Estimated by a model fitted to DFT

[ML-predicted DFT-r2SCAN] zinc monoxide (ZnO), V_Zn-mediated Si_Zn diffusion, q=-2: migration barrier = 1.81 eV
[ML-estimated DFT-r2SCAN] rhombohedral lanthanum aluminium oxide, platinum diffusing interstitially, q=+4: migration barrier = 2.81 eV
[ML-DFT-r2SCAN] zinc-blende boron monoarsenide, V_B-mediated Ca_B diffusion, q=+2: migration barrier = 3.64 eV
[ML-DFT-r2SCAN] Al2O3 in R-3c, Co migration by the interstitial mechanism, corundum, charge 0: migration barrier = 1.71 eV
[ML-estimated DFT-r2SCAN] cadmium(II) telluride (CdTe), V_Te-mediated N_Te diffusion, q=+3: migration barrier = 1.21 eV
[ML-DFT-r2SCAN] GaP in F-43m, Si migration by the vacancy mechanism, zinc-blende, on P's site, paired with a vacancy of P, charge 0: migration barrier = 2.74 eV
[ML-predicted DFT-HSE06] β-trisilicon tetranitride, tantalum diffusing interstitially, q=0: migration barrier = 1.13 eV
[surrogate DFT-r2SCAN] gallium(III) antimonide (GaSb), sulfur diffusing interstitially, q=+2: migration barrier = 0.96 eV
[ML-DFT-HSE06] indium monophosphide (InP), vanadium diffusing interstitially, q=+1: migration barrier = 1.06 eV
[ML-predicted DFT-r2SCAN] 4H-carborundum, vanadium diffusing interstitially, q=+3: migration barrier = 2.92 eV
[ML-DFT-HSE06] fluorite-type calcium difluoride, chromium diffusing interstitially, q=+2: migration barrier = 1.86 eV
[estimated DFT-r2SCAN] bixbyite diindium trioxide, gallium diffusing interstitially, q=+3: migration barrier = 1.02 eV